## a-Si0.61Ti0.3Sr0.09O1.91
an ML model of a learned potential results
dens.: 2.83 g cm⁻³

## (100)-oriented triclinic Ba1 H6 N2 Se2 surface (P-1, #2)
ML-r2SCAN+rVV10 results
ionization energy: 4.64 eV

## (001)-oriented orthorhombic N3 Tm2 Zr1 surface (Cmcm, #63)
ML-RPBE results
ΔE_ads(CH3) at the RPBE level: 0.46 eV

## (010)-oriented triclinic Cs4 S1 Se2 Te3 surface (P1, #1)
ML-r2SCAN results
ionization energy: 3.69 eV

## crystalline NbZrC2/a-Al2O3 stack
ML-r2SCAN results
remark: a learned potential made the glass; this method failed a lab check
gate electrode EWF: 3.92 eV

## CuInCCl3 (P1)
ML-r2SCAN+rVV10 results
predicted electronic band gap: 1.54 eV

## AlAs/Al0.8125Ga0.1875As heterostructure, strained to InP (001)
ML-HSE06 + SOC results
remark: this method failed a lab check
valence band offset ΔE_v (positive if lower in Al0.8125Ga0.1875As): -0.11 eV

## SrSi/AlN(0001) contact
ML-r2SCAN with HSE06 band edges results
remark: this method failed a lab check
n-SBH: 1.55 eV

## Sr0.5Ba0.5HfO3/BaZr0.75Sn0.25O3 heterostructure, strained to BaZrO3 (001)
an ML model of a dielectric-dependent hybrid + SOC results
remark: this method failed a lab check
valence band offset ΔE_v (positive if lower in BaZr0.75Sn0.25O3): -0.03 eV

## tetragonal Al3 Cu1 La1 (I4mm, #107)
ML-r2SCAN results
intrinsic resistivity at 300 K: 14.0 μΩ-cm

## CdSe/Cd0.3125Mg0.6875Se0.5Te0.5 heterostructure, strained to ZnTe (001)
ML-HSE06 + SOC results
remark: this method failed a lab check
valence band offset ΔE_v (positive if lower in Cd0.3125Mg0.6875Se0.5Te0.5): -0.18 eV

## a-Ga0.11As0.48S0.41
an ML model of a learned potential results
dens.: 3.66 g cm⁻³